ML estimates for real and hypothetical materials (not calculations).

According to ML-r2SCAN+rVV10, K4SrSi2Sn6Te3 (#2) has a mean electron mass of 0.6 electron masses. At the ML-r2SCAN level, CsGdN4H8 (#9) shows a mean electron mass of 0.5 electron masses. According to ML-r2SCAN+U, CeVO3 (P21/c) has a mean electron mass of 11 electron masses. According to ML-HSE06 with spin-orbit coupling where it matters, over all directions, Mo3TiBa2S9 (#38) (carriers: electrons) has a mean electron mass of 2.1 electron masses. According to ML-r2SCAN, W7Sn8AuO32 (#1) has a mean electron mass of 6 electron masses. According to ML-r2SCAN, Sr2CoF6 (#136) has a mean electron mass of 37 electron masses. At the ML-r2SCAN+rVV10 level, CsSmMnSe3 (Cmcm) shows a mean electron mass of 2.2 electron masses. According to ML-r2SCAN, K2B4Cu4Se9 (C2/m) has a mean electron mass of 0.8 electron masses. At the ML-r2SCAN level, AgY3S6 (#36) shows a mean electron mass of 1.3 electron masses. According to ML-r2SCAN+rVV10, LiNa7Rb8S8 (#12) has a mean electron mass of 0.3 electron masses. According to ML-r2SCAN, MgCs2F4 (#139) has a mean electron mass of 0.5 electron masses. According to ML-r2SCAN, Ag3GaPoTeS4 (#9) has a mean electron mass of 0.4 electron masses. According to ML-r2SCAN+rVV10, Mg3Br5Cl (#15) has a mean electron mass of 0.3 electron masses. According to ML-r2SCAN+rVV10, K3Sb4O (#14) has a mean electron mass of 0.8 electron masses. According to ML-r2SCAN+rVV10, InNaRb2P2 (#68) has a mean electron mass of 0.20 electron masses. According to ML-r2SCAN, NaMg4As3 (R-3m) has a mean electron mass of 0.3 electron masses. At the ML-r2SCAN+rVV10 level, AuO6Cl2 (P-1) shows a mean electron mass of 5 electron masses. At the ML-r2SCAN+U+rVV10 level, RuNiBr6 (#162) shows a mean electron mass of 5 electron masses. At the ML-r2SCAN+U level, VMnNaF7 (#9) shows a mean electron mass of 20 electron masses. At the ML-r2SCAN+U level, Ti3Y3O8Te2 (#11) shows a mean electron mass of 2.1 electron masses. At the ML-r2SCAN+rVV10 level, LaBiBa2S5 (#36) shows a mean electron mass of 0.5 electron masses. According to ML-r2SCAN+rVV10, C13H16Au6Se (#36) has a mean electron mass of 0.6 electron masses. At the ML-r2SCAN+U level, Mo2MnFrO8 (#12) shows a mean electron mass of 17 electron masses. According to ML-r2SCAN, NbTl3O4 (#173) has a mean electron mass of 0.8 electron masses. At the ML-r2SCAN level, Ga12O17 (#12) shows a mean electron mass of 0.4 electron masses. According to ML-r2SCAN+U, MgMn6(PO4)6 (P1) has a mean electron mass of 4 electron masses. According to ML-r2SCAN+rVV10, AlLuS3 (#164) has a mean electron mass of 0.6 electron masses. At the ML-r2SCAN level, La4N2Po2S (#12) shows a mean electron mass of 0.9 electron masses. According to ML-r2SCAN+rVV10, C14H14N2O (P-1) has a mean electron mass of 6 electron masses. According to ML-r2SCAN+U, Ni2NaAtO6 (#146) has a mean electron mass of 0.6 electron masses. According to ML-r2SCAN+rVV10, AsH3U2O4F6 (#9) has a mean electron mass of 36 electron masses. According to ML-r2SCAN, NaZn4Sb3O12 (R3) has a mean electron mass of 0.3 electron masses.